1. Ba$_2$ThZrS$_6$ (space group P2$_1$/c): ML-r2SCAN hole effective mass m$_h$* 2.0 m₀
2. Cs$_7$Na$_{28}$SiI$_2$F$_{35}$ (space group Fdd2): ML-r2SCAN hole effective mass m$_h$* 11 m₀